1. MgTiIrPt in F-43m: ML-r2SCAN total DOS at the Fermi energy calculated with SOC 0.7 per eV per atom
2. Rh$_{3}$Ge$_{2}$Sb in Immm, orthorhombic: ML-r2SCAN total DOS at the Fermi energy calculated with SOC 0.33 per eV per atom